{"compound": "melt-quenched amorphous zirconium silicon sodium titanium oxide (Zr0.35Si0.26Na0.2Ti0.19O1.7)", "method": "ML-r2SCAN+rVV10", "remark": "a learned potential made the glass", "Young's modulus [GPa]": 86}
{"compound": "rhombohedral Na2InPuI6", "space_group": "R3, #146", "method": "ML-r2SCAN+rVV10", "mean electron mass [m_e]": 26.6}